| Compound | Method | Remark | Ec(second layer) - Ec(first layer) [eV] |
|---|---|---|---|
| AlAs1−xSbx (x = 0.0625)–Al0.125Ga0.875As0.0625Sb0.9375 heterointerface on GaP0.0625Sb0.9375(001) | ML-HSE06 + SOC | this method failed a lab check | 0.2 |
| MgxZn1−xO (x = 0.1875)–InxAl1−xN (x = 0.0625) heterointerface on AlN(10−10) | ML-HSE06 + SOC | this method failed a lab check | 1.1 |